Estimates for ideal, clean interfaces

## Y2BiO2(103) [I4/mmm]/AlTi4N3(0001) [P63/mmc] interface
ML-estimated r²SCAN+rVV10 results
ideal work of separation (W_sep): 2.67 J/m2

## TaN(10-10) [P-62m]/MgMoN2(0001) [P63/mmc] interface
ML-estimated r²SCAN+rVV10 results
remark: this method failed a lab check: work of separation
ideal work of separation (W_sep): 3.99 J/m2

## MgSc2S4(110) [Fd-3m]/TmNiSb(110) [F-43m] interface
ML-estimated r²SCAN+rVV10 results
ideal work of separation (W_sep): 1.33 J/m2

## Sb(0001) on YAlO3(001) (orthorhombic perovskite structure)
ML-estimated r²SCAN+rVV10 results
remark: this method failed a lab check: a work of adhesion's change between two substrates
separation work: 0.43 J/m2

## Ti3Al(20-21) [P63/mmc]/TiS2(0001) [P-3m1] interface
ML-estimated r²SCAN+rVV10 results
remark: this method failed a lab check: work of separation
ideal work of separation (W_sep): 2.73 J/m2

## TaN(10-10) [P-6m2]/SiSe2(110) [Ibam] interface
ML-estimated r²SCAN+rVV10 results
remark: this method failed a lab check: work of separation
ideal work of separation (W_sep): 0.27 J/m2

## CaZnF4(001) [I41/a]/NdAlO3(10-14) [R-3c] interface
ML-estimated r²SCAN+rVV10 results
ideal work of separation (W_sep): 1.64 J/m2

## Cd(0001) [P63/mmc]/CaTiO3(010) [Pnma] interface
ML-estimated r²SCAN+rVV10 results
remark: this method failed a lab check: work of separation
ideal work of separation (W_sep): 0.59 J/m2

## W2B(101) [I4/mcm]/NdCd(110) [Pm-3m] interface
ML-estimated r²SCAN+rVV10 results
ideal work of separation (W_sep): 3.3 J/m2

## ThP(100) [Fm-3m]/Ag2BaGeS4(110) [I-42m] interface
ML-estimated r²SCAN+rVV10 results
remark: this method failed a lab check: work of separation
ideal work of separation (W_sep): 1.1 J/m2

## Fm-3m Pd(100) on Pm-3m CoGa(110)
ML-estimated r²SCAN+rVV10 results
ideal work of separation (W_sep): 3.93 J/m2

## VB(010) [Cmcm]/SrTiO3(100) [Pm-3m] interface
ML-estimated r²SCAN+rVV10 results
remark: this method failed a lab check: work of separation
ideal work of separation (W_sep): 2.67 J/m2

## Pa-3 PdAs2(100) on Fm-3m TaN(100)
ML-estimated r²SCAN+rVV10 results
ideal work of separation (W_sep): 1.98 J/m2

## Th(100) [Fm-3m]/SiO2(100) [P41212] interface
ML-estimated r²SCAN+rVV10 results
remark: this method failed a lab check: work of separation
ideal work of separation (W_sep): 2.7 J/m2

## Cmcm TiSi2(010) on I4/mcm Co2B(110)
ML-estimated r²SCAN+rVV10 results
ideal work of separation (W_sep): 4.99 J/m2

## HfMo2(110) [Fd-3m]/Mg(0001) [P63/mmc] interface
ML-estimated r²SCAN+rVV10 results
ideal work of separation (W_sep): 2.76 J/m2

## I4/m Ti5Se4(110) on Pm-3m NbRh3(100)
ML-estimated r²SCAN+rVV10 results
ideal work of separation (W_sep): 2.44 J/m2

## Fm-3m LiI(100) on Fdd2 Au2O3(010)
ML-estimated r²SCAN+rVV10 results
ideal work of separation (W_sep): 1.52 J/m2

## P4/nmm ZrS(001) on I4/mmm Pa(101)
ML-estimated r²SCAN+rVV10 results
ideal work of separation (W_sep): 1.96 J/m2

## Cmcm TiSi2(001) on P-6m2 TaN(10-10)
ML-estimated r²SCAN+rVV10 results
ideal work of separation (W_sep): 2.34 J/m2

## P4/mmm TiAl(101) on Ibam V6Si5(110)
ML-estimated r²SCAN+rVV10 results
ideal work of separation (W_sep): 3.76 J/m2

## Ti2AlN(0001) [P63/mmc]/ZnSnSb2(110) [I-42d] interface
ML-estimated r²SCAN+rVV10 results
remark: this method failed a lab check: work of separation
ideal work of separation (W_sep): 2.81 J/m2

## TaRu(101) [P4/mmm]/BaPd(010) [Cmcm] interface
ML-estimated r²SCAN+rVV10 results
ideal work of separation (W_sep): 2.05 J/m2

## FeCo(110) [Pm-3m]/GeO2(10-11) [P3121] interface
ML-estimated r²SCAN+rVV10 results
remark: this method failed a lab check: work of separation
ideal work of separation (W_sep): 2.07 J/m2